Properties predicted by machine learning for possibly hypothetical materials:

| Compound | Space group | Case | Method | Ionization energy [eV] |
|---|---|---|---|---|
| AlPO4 | C2221 | (110) surface, from the bulk band edges | ML-DFT (r2SCAN) | 9.31 |
| Fr2AmF6 | P-3m1 | (01-12) surface, from the bulk band edges | ML-hybrid DFT (HSE06) | 7.48 |